Estimated by a model fitted to DFT

| Crystal | System | Method | Remark | (5−/6−) level relative to the valence band maximum [eV] |
|---|---|---|---|---|
| monoclinic hafnium oxide | defect pair of the hafnium vacancy and iron substituting for hafnium | ML-estimated DFT-HSE06 | shallow levels aren't counted | 4.31 |